According to ML-r2SCAN with HSE06 band edges, the Hf2Ni/silicon (110) contact, with Li segregated at the interface (remark: this method failed a lab check) has an electron injection barrier of 0.36 eV.
According to ML-r2SCAN with HSE06 band edges, LaS on diamond(111) (remark: this method failed a lab check) has an electron injection barrier of 3.95 eV.
At the ML-r2SCAN with HSE06 band edges level, the Ti3Pd5/F-terminated diamond (001) contact (remark: this method failed a lab check) shows an electron injection barrier of 0.68 eV.
At the ML-r2SCAN with HSE06 band edges level, the erbium bismuthide/diamond (111) contact (remark: this method failed a lab check; 4f levels left out) shows an electron injection barrier of 4.05 eV.
At the ML-r2SCAN with HSE06 band edges level, the ScRh3/diamond (111) contact (remark: this method failed a lab check) shows an electron injection barrier of 4.14 eV.
According to ML-r2SCAN with HSE06 band edges, Zr6FeAl2 on Si(001), with segregated Se (remark: this method failed a lab check) has an electron injection barrier of 0.27 eV.
According to ML-r2SCAN with HSE06 band edges, the PdSn3/diamond (001) contact (remark: this method failed a lab check) has an electron injection barrier of 4.57 eV.
According to ML-r2SCAN with HSE06 band edges, the platinum silicide/gallium nitride (0001) contact (remark: this method failed a lab check) has an electron injection barrier of 1.06 eV.
According to ML-r2SCAN with HSE06 band edges, ZrSi2 on GaN(000-1) (remark: this method failed a lab check) has an electron injection barrier of 0.82 eV.
According to ML-r2SCAN with HSE06 band edges, the niobium disilicide/zinc oxide (10-10) contact (remark: this method failed a lab check) has an electron injection barrier of -0.13 eV.
According to ML-r2SCAN with HSE06 band edges, the barium monogermanide/zinc oxide (0001) contact (remark: this method failed a lab check) has an electron injection barrier of -0.79 eV.
At the ML-r2SCAN with HSE06 band edges level, the Lu3Si5/AlGaN2 (0001) contact (remark: this method failed a lab check) shows an electron injection barrier of 1.57 eV.
According to ML-r2SCAN with HSE06 band edges, YAg on ZnO(0001) (remark: this method failed a lab check) has an electron injection barrier of -0.33 eV.
According to ML-r2SCAN with HSE06 band edges, the YRh5/gallium nitride (000-1) contact (remark: this method failed a lab check) has an electron injection barrier of 0.67 eV.
At the ML-r2SCAN with HSE06 band edges level, HfN on InP(001) (remark: this method failed a lab check) shows an electron injection barrier of 0.35 eV.
According to ML-r2SCAN with HSE06 band edges, the HfOs/SiGe (001) contact (remark: this method failed a lab check) has an electron injection barrier of 0.50 eV.
At the ML-r2SCAN with HSE06 band edges level, the palladium ditelluride/3C-SiC (110) contact (remark: this method failed a lab check) shows an electron injection barrier of 0.41 eV.
At the ML-r2SCAN with HSE06 band edges level, the ScIn3/c-BN (110) contact (remark: this method failed a lab check) shows an electron injection barrier of 2.46 eV.
At the ML-r2SCAN with HSE06 band edges level, Ni2In3 on α-Ga2O3(0001) (remark: this method failed a lab check) shows an electron injection barrier of 1.42 eV.
According to ML-r2SCAN with HSE06 band edges, the copper(II) sulfide/4H-SiC (0001) contact (remark: this method failed a lab check) has an electron injection barrier of 0.98 eV.
At the ML-r2SCAN with HSE06 band edges level, the Ti3Au/indium arsenide (001) contact (remark: this method failed a lab check) shows an electron injection barrier of -0.40 eV.
According to ML-r2SCAN with HSE06 band edges, the YZn12/silicon (001) contact (remark: this method failed a lab check) has an electron injection barrier of 0.34 eV.
According to ML-r2SCAN with HSE06 band edges, the palladium monotelluride/CdZnTe2 (001) contact (remark: this method failed a lab check) has an electron injection barrier of 1.08 eV.
At the ML-r2SCAN with HSE06 band edges level, the LaZn/3C-SiC (110) contact (remark: this method failed a lab check) shows an electron injection barrier of 0.69 eV.
According to ML-r2SCAN with HSE06 band edges, VIr on AlN(0001) (remark: this method failed a lab check) has an electron injection barrier of 3.17 eV.
At the ML-r2SCAN with HSE06 band edges level, the MoIr3/gallium arsenide (001) contact (remark: this method failed a lab check) shows an electron injection barrier of 0.62 eV.
At the ML-r2SCAN with HSE06 band edges level, the CuZn/silicon (110) contact, with Te segregated at the interface (remark: this method failed a lab check) shows an electron injection barrier of 0.35 eV.
According to ML-r2SCAN with HSE06 band edges, the Ti3Au/H-terminated diamond (110) contact (remark: this method failed a lab check) has an electron injection barrier of 4.84 eV.
At the ML-r2SCAN with HSE06 band edges level, the LaCu2/indium arsenide (001) contact (remark: this method failed a lab check) shows an electron injection barrier of -0.70 eV.
At the ML-r2SCAN with HSE06 band edges level, YPd3 on α-Ga2O3(0001) (remark: this method failed a lab check) shows an electron injection barrier of 0.48 eV.
At the ML-r2SCAN with HSE06 band edges level, PdH on Ge(001) (remark: this method failed a lab check) shows an electron injection barrier of 0.59 eV.
At the ML-r2SCAN with HSE06 band edges level, the Ti4P3/indium arsenide (001) contact (remark: this method failed a lab check) shows an electron injection barrier of -0.34 eV.